Values estimated by a neural network for possibly hypothetical materials.

| Compound | Space group | System | Theory | Remark | Result |
|---|---|---|---|---|---|
| β-Al1.25Ga0.75O3/β-Al1.25In0.25Ga0.5O3 on β-Al0.5In0.25Ga1.25O3(010) | - | - | an ML model of a dielectric-dependent hybrid + spin-orbit coupling | this method failed a lab check | conduction band step from β-Al1.25Ga0.75O3 to β-Al1.25In0.25Ga0.5O3 -0.54 eV |
| Ba2Lu6CuP (barium lutetium copper phosphide) | R-3m | - | ML-DFT-r2SCAN | - | plasma frequency 1.69 eV |
| KCu3WS4 | P21 | W on K's site, in the growth that favours it most | ML-r2SCAN with HSE06 band edges | further charges may be stable | defect formation energy at mid-gap 4.27 eV |
| CsNbTe6S2 | Imm2 | - | ML-DFT-r2SCAN | - | electronic contribution to the dielectric constant from r2SCAN 9.9 |
| SnBi2AgTlTe5 | R3m | - | ML-r2SCAN+rVV10 | - | modulus of rigidity (G) 18.3 GPa |
| amorphous Zr39Y22Mg21La18 oxide | - | - | ML-DFT-r2SCAN | a learned potential made the glass | static relative permittivity εr 21.1 |
| face-centered cubic gold | - | dilute solid solution of platinum | ML-DFT-r2SCAN | - | heat of solution ΔH_sol from the pure element 0.05 eV |
| IrSiTe | Pbca | V_{Si} (q = 0) defect, Si-rich | ML-r2SCAN+rVV10 | - | formation energy E_f 3.78 eV |